Neural-network predictions (not first-principles results):

Compound; Space group; Functional; Remark; Result
Ga₁₂Sb₇Te₄₆Se₃₅ glass; -; ML-r2SCAN+D3; a learned potential made the glass; formation energy E_f -0.1 eV per atom
Hf3Ca on amorphous ZrO2 with 7 O/nm² between them; -; ML-r2SCAN meta-GGA; "a learned potential made the glass; this method failed a lab check"; effective gate work function φm,eff 3.5 eV
InGaP₂(001)/TiSi interface; -; ML-r2SCAN meta-GGA; -; interfacial energy σ 0.5 J m⁻²
GeScTa₆; P1̄; ML-r2SCAN+rVV10; -; shear modulus of elasticity 67 GPa